Surrogate-model predictions

LaMg6Zr3FeGe8 (space group Pm) was studied in ML-r2SCAN, where its Young's modulus equals 122 GPa.

Within ML-r2SCANh, Sb$_7$MoTe$_{16}$ (space group C2) is found to have a volume of 34 Å³/atom.

SrSi$_2$O$_5$ (space group C2) was studied in ML-r2SCAN, where its largest shear d equals 7 pC/N.

Within ML-HSE06, Tl$_3$AsO$_3$ (space group C2/m) is found to have a predicted least direct gap of 2.1 eV.